Task: estimate the ML-r2SCAN+rVV10 result for monoclinic Au2Bi4Pd (C2/m, No. 12).
Answer: formation enthalpy -0.07 eV per atom

Q: What does ML-DFT (r2SCAN) give for orthorhombic Cs2F4Mg (Pnma, No. 62)?
A: The m_e* is 0.47 m0.

Q: What does ML-r2SCAN+U give for orthorhombic MgO3V (Cmcm, No. 63)?
A: The α_V/3 at 300 K is 1.2 ppm/K.

Task: estimate the ML-DFT-PBEsol result for cubic MoV (Pm-3m, No. 221).
Answer: bulk modulus K 245 GPa

Q: What does ML-DFT (r2SCAN) give for TiMnRuIr (F-43m)?
A: The formation enthalpy is -0.64 eV per atom.

Q: What does an ML model of a dielectric-dependent hybrid+SOC give for BaHf0.75Ti0.25O3/NaSbO3 on NdGaO3(001) (remark: this method failed a lab check)?
A: The conduction band offset of NaSbO3 with respect to BaHf0.75Ti0.25O3 is -1.75 eV.

Task: estimate the ML-DFT (r2SCAN) result for the (221) face of cubic YB6 (yttrium hexaboride) (Pm-3m, No. 221).
Answer: work function Φ 4.23 eV

Q: What does ML-r2SCAN+U give for monoclinic B2CrGaO6 (P2_1/m, No. 11) (remark: without LO-TO splitting)?
A: The maximum zone-center phonon frequency (no LO-TO splitting) is 1359 1/cm.

Q: What does ML-DFT (r2SCAN) give for a film of crystalline Mo3VC4 on a-HfO2 (remark: a learned potential made the glass; this method failed a lab check)?
A: The effective work function of the metal on the dielectric is 4.41 eV.

Q: What does ML-DFT (r2SCAN) give for orthorhombic Al8Fe4Sc3Zr6 (Pnma, No. 62)?
A: The estimated band gap is 0.00 eV.

Task: estimate the ML-DFT (r2SCAN) result for orthorhombic AuNdPd2 (Pnma, No. 62).
Answer: ρ(300 K) 24.8 μΩ-cm

Task: estimate the ML-r2SCAN with HSE06 band edges result for a vacancy on the W sublattice in orthorhombic Ba3N4W (Pmn2_1, No. 31) (remark: further charges may be stable).
Answer: transition level ε(0/-) measured from the VBM 2.11 eV

Task: estimate the ML-r2SCAN+rVV10 with HSE06 band edges result for interstitial H in triclinic Bi8S9Se3 (P-1, No. 2) (defect formation energy minimized over growth conditions) (remark: further charges may be stable).
Answer: E_form (E_F at midgap) 0.48 eV

Q: What does ML-DFT (r2SCAN) give for monoclinic HfNa2S3 (P2/m, No. 10)?
A: The static dielectric constant κ is 17.6.

Q: What does ML-DFT (r2SCAN) give for orthorhombic Co2H3O9P3 (Pnma, No. 62)?
A: The r2SCAN electronic dielectric constant is 2.86.

Q: What does ML-DFT (r2SCAN) give for tetragonal Fe4Ni15Pd (P4/m, No. 83)?
A: The bulk modulus K is 212 GPa.